Within ML-GGA-PBEsol, VZr (#227) is found to have a Young's modulus of 81 GPa.
RbTlBr3 (R-3) was studied in ML-r²SCAN+rVV10, where its electron density of states mass equals 0.84 m_e.
Y3NbVCo6Sn6 (#160) was studied in ML-r2SCAN meta-GGA, where its interband ε2 (0.75 eV) equals 17.7.
Y3ZrCu2Ge4Ir2 (P-6m2) was studied in ML-r2SCAN meta-GGA, where its interband ε2 (1 eV) equals 23.5.
Sr2AgAl7 (#115) was studied in ML-r2SCAN meta-GGA, where its elastic constant (C12) equals 36 GPa.
P4H4CuN2O4Re (P21/c) was studied in ML-r²SCAN+rVV10, where its distance to the next conduction band equals 0.00 eV.
Within ML-r2SCAN meta-GGA, K12Ho5In2S15 (#71) is found to have an interband ε2 (3 eV) of 0.93.
Sc3SBr4Cl3 (#143) was studied in ML-r²SCAN+U+rVV10 shifted to the HSE06 gap, where its direct absorption at 589 nm equals 0.0 per μm.